At the ML-r2SCAN+rVV10 level, ordered Hf3.75Zr1.25VRu4 (space group #123) shows a vibrational free energy (200 K) of 8 meV/atom. According to ML-r2SCAN meta-GGA, C14H6F8Si (space group #15) has a vibrational free energy (200 K) of 157 meV/atom. According to ML-r2SCAN+U, GaScS3 (gallium scandium sulfide) (space group #63) has a vibrational free energy (200 K) of 24 meV/atom. At the ML-r2SCAN meta-GGA level, ScNiCO (space group P63mc) shows a vibrational free energy (200 K) of 60 meV/atom. According to ML-r2SCAN+U+rVV10, CsSrBr3 (space group P63/mmc) has a vibrational free energy (200 K) of -36 meV/atom. At the ML-r2SCAN+rVV10 level, RbGdBeF6 (rubidium gadolinium beryllium fluoride) (space group #11) shows a vibrational free energy (200 K) of 39 meV/atom. According to ML-r2SCAN meta-GGA, SrGa2O4 (strontium gallium oxide) (space group #62) has a vibrational free energy (200 K) of 53 meV/atom. At the ML-r2SCAN meta-GGA level, AlCuTe7Se2 (space group #2) shows a vibrational free energy (200 K) of -16 meV/atom. According to ML-r2SCAN meta-GGA, NaSmS2 (space group R-3m) has a vibrational free energy (200 K) of 10 meV/atom. At the ML-r2SCAN meta-GGA level, K6Ta2Te2PbO15 (space group #139) shows a vibrational free energy (200 K) of 39 meV/atom. According to ML-r2SCAN meta-GGA, Zn2FeRhAu2O8 (space group #25) has a vibrational free energy (200 K) of 51 meV/atom. According to ML-r2SCAN meta-GGA, laurionite-type Ba(OH)Cl has a vibrational free energy (200 K) of 79 meV/atom. At the ML-r2SCAN+rVV10 level, CsLaHgTe3 (cesium lanthanum mercury telluride) (space group #63) shows a vibrational free energy (200 K) of -35 meV/atom. At the ML-r2SCAN+rVV10 level, K3LiMn4 (space group Cm) shows a vibrational free energy (200 K) of -7 meV/atom. According to ML-r2SCAN meta-GGA, SrCaCuO3 (strontium calcium copper oxide) (space group #12) has a vibrational free energy (200 K) of 41 meV/atom. According to ML-r2SCAN meta-GGA, Cs2SiBr6 (space group #225) has a vibrational free energy (200 K) of -19 meV/atom. According to ML-r2SCAN meta-GGA, CuIn4SnSe8 (copper indium tin selenide) (space group #166) has a vibrational free energy (200 K) of -11 meV/atom. At the ML-r2SCAN meta-GGA level, TiAl6In10S2N (space group Cm) shows a vibrational free energy (200 K) of 4 meV/atom. According to ML-r2SCAN meta-GGA, SrPb2S3 (space group P-3m1) has a vibrational free energy (200 K) of -10 meV/atom. According to ML-r2SCAN meta-GGA, intermetallic Cs2Ga3 (space group #139) has a vibrational free energy (200 K) of -26 meV/atom. At the ML-r2SCAN+rVV10 level, CsGd2CuSe4 (cesium gadolinium copper selenide) (space group #63) shows a vibrational free energy (200 K) of -11 meV/atom. At the ML-r2SCAN+U level, Sr3LaMn2W2O12 (space group #1) shows a vibrational free energy (200 K) of 42 meV/atom. At the ML-r2SCAN+U level, La2CoZrO6 (space group P21/c) shows a vibrational free energy (200 K) of 41 meV/atom. According to ML-r2SCAN+U, LiMn7Cu3O14 (lithium manganese copper oxide) (space group #15) has a vibrational free energy (200 K) of 57 meV/atom.